SnBi9Ge2S8 (Pmma) / ML-DFT (r2SCAN) / predicted band gap: 0.00 eV
NdHf4MgFe3Co2 (P4/mmm) / ML-DFT (r2SCAN) / E_f: -0.11 eV per atom